Rough figures, taken from calculations and perturbed at random.

The short answer is that the approximate r²SCAN partitioning energy (bulk Ge minus bulk Si0.25Ge0.75) for Se in place of Ge or Si at the interface of Ge on Si0.25Ge0.75(001) (1.59×10¹⁴ per cm²) (remark: the alloy is an ordered stand-in) is about -0.07 eV.
Property: ΔE for solute transfer (bulk In0.5Ga0.5As → bulk In0.5Al0.5As); system: substitutional Zn on the Al, Ga or In site at the In0.5Al0.5As/In0.5Ga0.5As(001) heterointerface (1.44·10¹⁴ at./cm²); approximate HSE06 value: 0.22 eV.
If approximate r²SCAN is used for Te replacing Ge or Si at the interface between Si0.75Ge0.25 and the Si(110) substrate (1.19·10¹⁴ at./cm²) (remark: the alloy is an ordered stand-in), the resulting partition energy ΔE_part (Si0.75Ge0.25 − Si) is -0.07 eV.
Here the ΔE for solute transfer (bulk GaAs → bulk Al0.25Ga0.75As) for O in place of As at the interface of Al0.25Ga0.75As on GaAs(001) (1.56×10¹⁴ per cm²) is given by approximate HSE06 as -0.56 eV.
For a system consisting of Ge incorporated on Al or Ga sites at the AlAs/GaAs(001) heterojunction interface (1.56·10¹⁴ at./cm²), the approximate r²SCAN ΔE for solute transfer (bulk GaAs → bulk AlAs) is 0.0 eV.
Modelling Cd incorporated on Al or Ga sites at the AlN/GaN(0001) heterojunction interface (2.85·10¹⁴ at./cm²) with approximate r²SCAN, one finds that the ΔE for solute transfer (bulk GaN → bulk AlN) is 0.01 eV.
The approximate r²SCAN value of the ΔE for solute transfer (bulk InP → bulk In0.5Ga0.5As) for Zn incorporated on Ga or In sites at the In0.5Ga0.5As/InP(001) heterojunction interface (1.43·10¹⁴ at./cm²) is about -0.3 eV.
This section concerns Te in place of As at the interface of Al0.5Ga0.5As on GaAs(001) (1.56×10¹⁴ per cm²), whose ΔE for solute transfer (bulk GaAs → bulk Al0.5Ga0.5As) in approximate r²SCAN is 0.0 eV.
As for the Ge/Si(110) heterostructure with an interfacial Ge or Si atom replaced by Te (1.59·10¹⁴ at./cm²), the partitioning energy (bulk Ge minus bulk Si) with approximate HSE06 comes out at -0.3 eV.
Density functional theory with approximate HSE06 puts the partitioning energy (bulk Ge minus bulk Si) for Sn in place of Ge or Si at the interface of Ge on Si(111) (1.95×10¹⁴ per cm²) at 0.0 eV.
Modelling S incorporated on As or P sites at the In0.5Al0.5As/InP(001) heterojunction interface (1.43·10¹⁴ at./cm²) with approximate r²SCAN, one finds that the ΔE for solute transfer (bulk InP → bulk In0.5Al0.5As) is 0.08 eV.
Approximate r²SCAN predicts the partition energy ΔE_part (Si0.5Ge0.5 − Si) for C in place of Ge or Si at the interface of Si0.5Ge0.5 on Si(110) (1.19×10¹⁴ per cm²) (remark: the alloy is an ordered stand-in) to be about 0.10 eV.
Going by approximate HSE06, the partition energy ΔE_part (Si0.5Ge0.5 − Si) for Cu_i at the Si0.5Ge0.5/Si(001) heterointerface (1.69·10¹⁴ at./cm²) (remark: another sort of site lies lower; the alloy is an ordered stand-in) should be 0.20 eV.
For interstitial sodium at the interface of germanium grown on (001)-oriented Si0.25Ge0.75 (1.59·10¹⁴ at./cm²) (remark: the alloy is an ordered stand-in), the approximate r²SCAN partitioning energy (bulk Ge minus bulk Si0.25Ge0.75) is about 0.04 eV.
The value we adopt for the approximate HSE06 partition energy ΔE_part (Si0.5Ge0.5 − Si) of As replacing Ge or Si at the interface between Si0.5Ge0.5 and the Si(111) substrate (1.95·10¹⁴ at./cm²) (remark: the alloy is an ordered stand-in) is -0.1 eV.
[approximate r²SCAN] The partitioning energy (bulk Si minus bulk Si0.75Ge0.25) for the Si/Si0.75Ge0.25(001) heterostructure with B replacing an interfacial Ge or Si atom (1.66·10¹⁴ at./cm²) (remark: the alloy is an ordered stand-in) is about 0.2 eV.
